- Cu3Mn3Se8 (R-3m): ML-r2SCAN RMS Fermi velocity 3.5 ×10⁵ m/s
- CaLa2AlFe (P4/nmm): ML-r2SCAN ρ_0 × λ 27 ×10⁻¹⁶ Ω m²
- AgAlSeS (Cc, monoclinic), S_Al center, under the most favorable growth conditions for the defect: ML-r2SCAN with HSE06 band edges (remark: further charges may be stable) E_form at the VBM (q = +2) 2.5 eV
- RbCu2F5 (Cmcm): ML-r2SCAN slope of ln(magnetic moment) vs. ln(volume) 0.0